Estimated by a model fitted to DFT

ML-estimated HSE06 gives Si on Zr's site next to W on Zr's site in monoclinic ZrO2 (P21/c) (remark: shallow levels aren't counted) a +1/0 thermodynamic level (from VBM) of 3.73 eV.